Estimates from a network trained on simulations for materials that may not exist.

Crystal  Symmetry  Method  Interband imaginary permittivity ε″ at 1 eV
Pt3 Se4  R-3m  ML-r2SCAN+rVV10  36
Be1 Ge4 Ni3  P2_1/m  ML-r²SCAN  26
Co4 Cu1 Ti3  R-3m  ML-r²SCAN  25
Al1 Rh2 Si1 W4  P-6m2  ML-r²SCAN  36
Ba2 Ca1 Mg9  R-3m  ML-r²SCAN  35
Rh2 Sb1 Y2  Immm  ML-r²SCAN  22
In1 Mn3 Nb2  C2/m  ML-r²SCAN  41
Sb1 Sc6 Te4  Cmcm  ML-r²SCAN  25
Zr5W4Ru  P4/mmm  ML-r²SCAN  32
Zn8Ti6Al  R-3  ML-r²SCAN  37
B2 ScSb  -  ML-r2SCAN+rVV10  20
Ca2 Ir1 N4 Pt3  P-4m2  ML-r²SCAN  21
C2 P1 Se3 Th6  C2/m  ML-r²SCAN  16
Au1 Co1 La3 Pd1 Sn3  P-6  ML-r²SCAN  34
Ge4 Pd15 Te1  P4/mmm  ML-r²SCAN  40
B2 Mg1 Pt2 Rh6 Sr1  Pm-3m  ML-r²SCAN  36